Task: estimate the ML-DFT-r2SCAN result for Ni3Sb on amorphous SiO2 (remark: a learned potential made the glass; this method failed a lab check).
Answer: effective work function 4.4 eV

Q: What does ML-DFT-r2SCAN give for crystalline OsAlC2 on top of amorphous ZrO2, interfacial oxygen 2 nm⁻² (remark: a learned potential made the glass; this method failed a lab check)?
A: The effective work function is 3.9 eV.

Task: estimate the ML-DFT-r2SCAN result for MoSn on top of amorphous ZrO2 (remark: a learned potential made the glass; this method failed a lab check).
Answer: effective work function 4.3 eV

Q: What does ML-DFT-r2SCAN give for WV on top of amorphous ZrO2 (remark: a learned potential made the glass; this method failed a lab check)?
A: The effective work function is 4.0 eV.

Task: estimate the ML-DFT-r2SCAN result for crystalline HfWN2 on top of amorphous Al2O3 (remark: a learned potential made the glass; this method failed a lab check).
Answer: effective work function 4.7 eV

Q: What does ML-DFT-r2SCAN give for crystalline Hf3NbN4 on top of amorphous Al2O3 (remark: a learned potential made the glass; this method failed a lab check)?
A: The effective work function is 5.0 eV.

Q: What does ML-DFT-r2SCAN give for CaNi on top of amorphous ZrO2 (remark: a learned potential made the glass; this method failed a lab check)?
A: The effective work function is 3.6 eV.

Q: What does ML-DFT-r2SCAN give for crystalline TiN on top of amorphous HfSiO4 (remark: a learned potential made the glass; this method failed a lab check)?
A: The effective work function is 3.9 eV.

Q: What does ML-DFT-r2SCAN give for crystalline MoScN2 on top of amorphous Al2O3 (remark: a learned potential made the glass; this method failed a lab check)?
A: The effective work function is 3.4 eV.

Q: What does ML-DFT-r2SCAN give for crystalline HfAlN2 on amorphous HfO2 with 7 O/nm² between them (remark: a learned potential made the glass; this method failed a lab check)?
A: The effective work function is 4.3 eV.

Task: estimate the ML-DFT-r2SCAN result for crystalline RuW on top of amorphous HfSiO4, interfacial oxygen 4.5 nm⁻² (remark: a learned potential made the glass; this method failed a lab check).
Answer: effective work function 4.9 eV

Task: estimate the ML-DFT-r2SCAN result for largely disordered Al3Ni on top of amorphous ZrO2 (remark: a learned potential made the glass; this method failed a lab check).
Answer: effective work function 3.6 eV

Task: estimate the ML-DFT-r2SCAN result for crystalline Zr3MoC4 on top of amorphous HfSiO4, interfacial oxygen 4.5 nm⁻² (remark: a learned potential made the glass; this method failed a lab check).
Answer: effective work function 4.0 eV

Task: estimate the ML-DFT-r2SCAN result for CdPb on top of amorphous Al2O3 (remark: a learned potential made the glass; this method failed a lab check).
Answer: effective work function 3.9 eV

Task: estimate the ML-DFT-r2SCAN result for crystalline Nb3VN4 on top of amorphous HfO2 (remark: a learned potential made the glass; this method failed a lab check).
Answer: effective work function 3.7 eV

Q: What does ML-DFT-r2SCAN give for Al3Be on amorphous ZrO2 with 7 O/nm² between them (remark: a learned potential made the glass; this method failed a lab check)?
A: The effective work function is 3.6 eV.

Task: estimate the ML-DFT-r2SCAN result for Mn3Mo on top of amorphous HfO2 (remark: a learned potential made the glass; this method failed a lab check).
Answer: effective work function 4.0 eV

Q: What does ML-DFT-r2SCAN give for crystalline Zr3WN4 on top of amorphous ZrO2, interfacial oxygen 7 nm⁻² (remark: a learned potential made the glass; this method failed a lab check)?
A: The effective work function is 4.3 eV.

Q: What does ML-DFT-r2SCAN give for Y3Ir on top of amorphous HfO2, interfacial oxygen 7 nm⁻² (remark: a learned potential made the glass; this method failed a lab check)?
A: The effective work function is 3.3 eV.

Q: What does ML-DFT-r2SCAN give for Sn3Sc on amorphous HfSiO4 (remark: a learned potential made the glass; this method failed a lab check)?
A: The effective work function is 4.0 eV.

Task: estimate the ML-DFT-r2SCAN result for largely disordered CuNb on top of amorphous ZrO2 (remark: a learned potential made the glass; this method failed a lab check).
Answer: effective work function 3.8 eV

Task: estimate the ML-DFT-r2SCAN result for crystalline AgZrC2 on top of amorphous Al2O3 (remark: a learned potential made the glass; this method failed a lab check).
Answer: effective work function 3.9 eV

Q: What does ML-DFT-r2SCAN give for InMo on top of amorphous HfO2 (remark: a learned potential made the glass; this method failed a lab check)?
A: The effective work function is 4.0 eV.

Q: What does ML-DFT-r2SCAN give for crystalline AgPt on top of amorphous HfO2, interfacial oxygen 7 nm⁻² (remark: a learned potential made the glass; this method failed a lab check)?
A: The effective work function is 6.4 eV.

Q: What does ML-DFT-r2SCAN give for Ta3Ba on top of amorphous Al2O3 (remark: a learned potential made the glass; this method failed a lab check)?
A: The effective work function is 3.3 eV.

Q: What does ML-DFT-r2SCAN give for IrMg on amorphous ZrO2 (remark: a learned potential made the glass; this method failed a lab check)?
A: The effective work function is 3.6 eV.

Task: estimate the ML-DFT-r2SCAN result for TiTl on top of amorphous HfSiO4 (remark: a learned potential made the glass; this method failed a lab check).
Answer: effective work function 4.1 eV

Task: estimate the ML-DFT-r2SCAN result for Sn3Ir on top of amorphous Al2O3 (remark: a learned potential made the glass; this method failed a lab check).
Answer: effective work function 4.2 eV

Task: estimate the ML-DFT-r2SCAN result for NbSc on top of amorphous ZrO2 (remark: a learned potential made the glass; this method failed a lab check).
Answer: effective work function 3.6 eV

Task: estimate the ML-DFT-r2SCAN result for crystalline Mo3Ni on top of amorphous Al2O3 (remark: a learned potential made the glass; this method failed a lab check).
Answer: effective work function 4.3 eV

Task: estimate the ML-DFT-r2SCAN result for Sr3W on top of amorphous HfO2 (remark: a learned potential made the glass; this method failed a lab check).
Answer: effective work function 3.2 eV

Task: estimate the ML-DFT-r2SCAN result for Al3Be on amorphous SiO2 (remark: a learned potential made the glass; this method failed a lab check).
Answer: effective work function 3.8 eV